Estimates, from a fitted model

For each compound: ML-estimated volume per atom V₀ [Å³]; ML-estimated bulk modulus [GPa]; ML-estimated formation enthalpy [eV/at.]
Al2 Bi2 Ge2 Li2 O11 11.9, 95, -2.2
As6H12CN2O4 12.1, 14.7, -0.39
CCuH8N2O5V2 9.0, 44.7, -1.1
Cl1 F3 Fe8 N2 12.2, 106, -0.9
B5 H9 Na1 O12 Rh2 9.5, 37.7, -1.7
Co8.7Hg0.3S8 14.5, 100, -0.50
Tb2CrGe2 21, 92, -0.75
Al1 La1 O4 Pb1 14.3, 89, -2.9
Pd2 Sn1 Y2 22, 91, -0.9
Cu2 La1 O8 Sb1 Sr2 13.0, 116, -2.4
SbAs3O9 13.8, 42.5, -1.4
As1 K2 Se2 [Pnma] 32, 16.5, -1.0
H2 Lu2 Mo3 O17 Se2 13.0, 64, -2.0
Eu5Ge8B11 15.0, 93, -0.50
RbC4ON2H3 12.3, 14.0, -0.31
Eu0.25Sr0.75BeF4 12.9, 62, -3.9